Compound	Symmetry	Method	Effective hole mass [m0]
PtSi15O32	C2/m, monoclinic	ML-r2SCAN meta-GGA	2.50
RaTi6O13	P-1	ML-r2SCAN meta-GGA	5.2
CuAl3O5	P-3m1, trigonal	ML-r2SCAN meta-GGA	4.6
InAl2Sb3	P-4m2, tetragonal	ML-r2SCAN+rVV10	0.38
Ba2ErCu3O6	P4/mmm, tetragonal	ML-r2SCAN meta-GGA	1.89
K2FeCo4RhF16	Pm, monoclinic	ML-r2SCAN+U	18.4
In2GeO2N2	P1, triclinic	ML-r2SCAN+rVV10	1.97
Pr2TeO6	P212121	ML-r2SCAN meta-GGA	12.3
Ca3Cu3(PO4)4	P21/c, monoclinic	ML-r2SCAN meta-GGA	10.0
BaCo2O6	P1, triclinic	ML-r2SCAN+U	6.7
Ni3V2O8(SeO3)	P-1, triclinic	ML-r2SCAN+U	7.2
Ca3Ag2Te4	Cmmm, orthorhombic	ML-r2SCAN+rVV10	0.46
K4Tb6Pt2RhI4Br18	I4/mmm, tetragonal	ML-r2SCAN+rVV10	3.19
SnB10PbO14F6	P1	ML-r2SCAN meta-GGA	4.4
NaErTi3O8	Cm	ML-r2SCAN+U	4.4
Sr2LaAlGe2O9	C2/c, monoclinic	ML-r2SCAN+U	4.4
Sc4MnO7	P-1, triclinic	ML-r2SCAN+rVV10	12.5
UO2(O2)·4H2O	C2/c, monoclinic	ML-r2SCAN+U	12.0
GeTa2O7	P21/c, monoclinic	ML-r2SCAN+rVV10	4.2
ThPN3	P-1	ML-r2SCAN meta-GGA	1.26
Cs2PbSe2	P21/c	ML-r2SCAN+rVV10	2.69
TlSrSeBr	R3m, rhombohedral	ML-r2SCAN+rVV10	0.76
Cu2BeRe6Te3S8	C2/c, monoclinic	ML-r2SCAN meta-GGA	1.92
DyMgZnC2O6F3	P31c, trigonal	ML-r2SCAN meta-GGA	6.9